Within ML-r²SCAN+rVV10, melt-quenched amorphous Te-Se-Ge-Sb (21 at.% Se, 13 at.% Ge and 12 at.% Sb, balance Te) (remark: a learned potential made the glass) is found to have a volumetric mass density of 5.3 g cm⁻³.
Within ML-r²SCAN+rVV10, melt-quenched amorphous potassium zirconium oxide (Zr/(K+Zr) = 0.41) (remark: a learned potential made the glass) is found to have a volumetric mass density of 3.9 g cm⁻³.
Within ML-r²SCAN+rVV10, melt-quenched amorphous Si-Se-Ge (34 at.% Se and 14 at.% Ge, balance Si) (remark: a learned potential made the glass) is found to have a volumetric mass density of 3.5 g cm⁻³.
melt-quenched amorphous titanium lanthanum bismuth oxide (La/(Ti+La+Bi) = 0.23, Bi/(Ti+La+Bi) = 0.2) was studied in ML-r²SCAN+rVV10 (remark: a learned potential made the glass), where its volumetric mass density equals 5.7 g cm⁻³.
Within ML-r2SCAN meta-GGA, melt-quenched amorphous Si-Ti (31 at.% Ti, balance Si) (remark: a learned potential made the glass) is found to have a volumetric mass density of 4.1 g cm⁻³.
melt-quenched amorphous SiAlBON (27.5 at.% Si, 10.1 at.% Al, 2.8 at.% B, 29.8 at.% O and 29.8 at.% N) was studied in ML-r²SCAN+rVV10 (remark: a learned potential made the glass), where its volumetric mass density equals 2.8 g cm⁻³.
melt-quenched amorphous germanium yttrium niobium titanium oxide (Y/(Ge+Y+Nb+Ti) = 0.33, Nb/(Ge+Y+Nb+Ti) = 0.24, Ti/(Ge+Y+Nb+Ti) = 0.05) was studied in ML-r²SCAN+rVV10 (remark: a learned potential made the glass), where its volumetric mass density equals 4.7 g cm⁻³.
melt-quenched amorphous As-Te-Al-Sb (32 at.% Te, 17 at.% Al and 17 at.% Sb, balance As) was studied in ML-r²SCAN+rVV10 (remark: a learned potential made the glass), where its volumetric mass density equals 5.2 g cm⁻³.
Within ML-r2SCAN meta-GGA, a-Fe-B-Co (29 at.% B and 26 at.% Co, balance Fe) (remark: a learned potential made the glass) is found to have a volumetric mass density of 7.5 g cm⁻³.
Within ML-r²SCAN+rVV10, amorphous Si59Al25La16 oxynitride with 19% N (remark: a learned potential made the glass) is found to have a volumetric mass density of 3.4 g cm⁻³.
Within ML-r²SCAN+rVV10, amorphous Si61Bi39 oxynitride with 73% N (remark: a learned potential made the glass) is found to have a volumetric mass density of 5.4 g cm⁻³.
Within ML-r²SCAN+rVV10, amorphous Si48Mg22Zr19Fe11 oxynitride with 28% N (remark: a learned potential made the glass) is found to have a volumetric mass density of 3.6 g cm⁻³.
Within ML-r²SCAN+rVV10, amorphous Zn58Sn35In7 oxide (remark: a learned potential made the glass) is found to have a volumetric mass density of 6.2 g cm⁻³.
Within ML-r²SCAN+rVV10, melt-quenched amorphous barium hafnium aluminum oxide (Hf/(Ba+Hf+Al) = 0.37, Al/(Ba+Hf+Al) = 0.17) (remark: a learned potential made the glass) is found to have a volumetric mass density of 6.3 g cm⁻³.
amorphous B59Ti18Ta13Si10 oxide was studied in ML-r²SCAN+rVV10 (remark: a learned potential made the glass), where its volumetric mass density equals 3.2 g cm⁻³.
amorphous Al43Co34Ge23 oxide was studied in ML-r²SCAN+rVV10 (remark: a learned potential made the glass), where its volumetric mass density equals 4.2 g cm⁻³.